La8Ti3As5W2S12 (31-1) surface (P2/m); an ML model of the study of adsorption in HSE06+D4 (starting from r2SCAN+rVV10's structures); ΔE_ads(CO) at the HSE06-D4 level: -1.6 eV
CaPdP2O7 (Imma), Li dopant on a Ca site; ML-HSE06 (remark: further charges may be stable); transition level ε(0/−1) measured from the VBM: 0.1 eV
iridium (Fm-3m), isolated Ru solute atom; ML-r2SCAN; solution energy referenced to the solute's elemental chemical potential: -0.2 eV
germanium-tellurium-sulfur glass (34 at.% Ge, 34 at.% Te and 32 at.% S); ML-r2SCAN with HSE06's shift (remark: a learned potential made the glass; this method failed a lab check); estimated Tauc bandgap E_g: 0.8 eV
Ga-Ti-O glass (cation ratio Ga:Ti = 67:33); ML-HSE06 (remark: a learned potential made the glass); estimated band gap (tail states included): 4.3 eV
Sc2LiF7 (R-3m); ML-r2SCAN; ε(0): 8
Mg3CuAu4 (111) surface (P4/mmm); ML-BEEF-vdW, on RPBE's structures; E_ads of CO (BEEF-vdW): -0.5 eV
LiCrGeO4 (P4122), (100) surface, from the bulk band edges; ML-HSE06; ionization potential: 7.5 eV
BL AgNH3Br; ML-r2SCAN+rVV10 (remark: this method failed a lab check); work of separation: 0.33 J/m²
VMn4Al8 (10-14) surface (R-3); ML-r2SCAN; work function: 4.1 eV
β-In0.5Ga1.5O3/β-AlGaO3 heterojunction, coherently strained to (010)-oriented β-AlIn0.25Ga0.75O3; an ML model of a dielectric-dependent hybrid + SOC (remark: this method failed a lab check); conduction band discontinuity ΔE_c (positive if higher in β-AlGaO3): 1.6 eV
Cd5Te4Se (R3m), at 300 K; ML-r2SCAN+rVV10; isotopically pure lattice thermal conductivity: 3 W/mK
LaBe9N7 (001) surface (C2); ML-r2SCAN+D4; ionization potential: 2.6 eV
ZnGaCr4S8 (F-43m); ML-r2SCAN; shear modulus G: 40 GPa
Sr3GeAs4 (Pnma); ML-r2SCAN and r2SCAN+rVV10; high-frequency dielectric constant: 11
CsCoRhBr6 (C2); ML-r2SCAN+U+rVV10; hole effective mass m_p*: 6 m_0
Ti-doped Bi2O3 glass (22 cation % Ti); ML-r2SCAN+rVV10 (remark: a learned potential made the glass); modulus of elasticity in tension: 53 GPa
K3Ta2BiSe11 (Cc); ML-r2SCAN+rVV10; electron effective mass m*: 1.5 m_0
WNi2Pt (I-4m2); ML-r2SCAN; shear modulus G: 112 GPa
K0.5Ag0.5TaO3/calcium stannate heterojunction, coherently strained to (001)-oriented KSbO3; an ML model of a dielectric-dependent hybrid + SOC (remark: this method failed a lab check); conduction band discontinuity ΔE_c (positive if higher in CaSnO3): 0.5 eV
ZnCd3Rh6S13 (F-43m); ML-r2SCAN; high-frequency dielectric constant ε_∞ (r2SCAN): 11
Bi2TeO6 (P21/c), Au on Bi's site; ML-r2SCAN with HSE06 band edges (remark: further charges may be stable); transition level ε(+1/0) measured from the VBM: 1.5 eV
Ta2CrRe (Fm-3m); ML-r2SCAN; estimated VBM–CBM gap: 0.0 eV
Zn3CrN4 (Pnma); ML-r2SCAN+rVV10; estimated VBM–CBM gap: 1.2 eV
C22H28Li2O14 (P-1); ML-HSE06; estimated VBM–CBM gap: 3.7 eV
tin(II) bromide iodide (P-3m1); an ML model of a calculation of effective masses (r2SCAN on HSE06+D3's structure, without spin-orbit coupling); direction-averaged hole mass: 1.3 m_0
Cs2LiFeF6 (011) surface (P2_1/c); ML-r2SCAN+U; surface formation energy: 0.3 J/m²
MgTiN2 (Pnma); ML-r2SCAN+rVV10; average lattice thermal conductivity κ_L at 300 K without isotope scattering (Boltzmann transport equation, r2SCAN): 21 W/mK
Li2Zr2ScV4N3O12 (100) surface (Cmcm); ML-r2SCAN; surface formation energy: 0.8 J/m²
Ta-Al-Mg-O glass (cation ratio Ta:Al:Mg = 58:35:7); ML-r2SCAN (remark: a learned potential made the glass); static dielectric constant: 14
BaM (10-10) surface (P6_3mc); ML-r2SCAN; ionization potential: 5.1 eV
U5Au4 (I4/m), U and Au on each other's sites, charge: 0; ML-r2SCAN; ΔE for site exchange of a nearby atom pair: 1.2 eV